PmPr7O8F8 (P4/nmm, tetragonal) by ML-r²SCAN -> dimensionless Fröhlich coupling strength for electrons 3.37
MgV2Au2O10 (P-3, trigonal) by ML-r²SCAN -> dimensionless Fröhlich coupling strength for electrons 3.41